Estimates, from a fitted model

Columns: ML-estimated band gap [electron-volts]; ML-estimated thermal conductivity [W/mK]; ML-estimated Debye θ [K]; ML-estimated melting point T_m [K]; ML-estimated linear thermal expansion coefficient [10⁻⁶/K]
SiPbS0.6O3.4 = 3.9 1.64 290 1208 11.4
AuAlBr4 = 3.5 0.57 109 476 24.9
Zn0.8Ca0.2O = 3.5 6.7 398 1931 6.4
CoC1.25Si0.75S2N2 = 3.1 3.95 293 814 13.6
Ca2SiPbO6 = 3.1 2.54 454 1673 10.0
Hg3Sn2Ag2S8 = 1.7 0.56 173 963 10.0
Ga0.99As1.01Te0.015 = 1.4 25.5 338 1458 6.1
Pb0.84Sn0.16Te = 0.15 1.58 175 1137 21.0
Er2.9Tm0.1Mg0.5SiS7 = 2.7 1.06 303 1582 10.7
CsAsO2N2H4 = 4.6 1.18 245 638 25.6
La0.99Ce0.01As3O9 = 5.0 3.01 362 1242 7.6
CsScS2O6 = 5.5 1.80 301 1114 17.9
SnAl2Ag2Se6 = 1.8 0.56 195 1072 9.2
YAlGe0.3Si0.7O5 = 6.7 3.48 635 1902 6.5
In1.01Ag1.1Se1.9 = 1.2 0.91 167 1161 5.4
Mg2K2Te3 = 2.9 1.25 178 1121 23.1